Estimated by a model fitted to DFT

When O on N's site next to interstitial C in wurtzite GaN (space group P63mc) is calculated with ML-estimated hybrid DFT (HSE06) (remark: shallow levels aren't counted), the trap level E_t − E_v (2+/+) is 1 eV.
We ran ML-hybrid DFT (HSE06) on the Ti-Ca pair (Ti_Ga–Ca_Ga) in GaP (remark: shallow levels aren't counted) and found that its acceptor ionization energy (0/−) is 1.41 eV.
When Al migration by the interstitial mechanism in Si3N4 (space group P63/m) (β-phase, charge -1) is calculated with ML-predicted hybrid DFT (HSE06), the migration barrier is 0.53 eV.
When the Zr-C pair (Zr_B–C_As) in cubic BAs (space group #216) is calculated with ML-hybrid DFT (HSE06), the pairing energy for n-type limit, E_F = E_c (isolated defects minus complex) is 1.2 eV.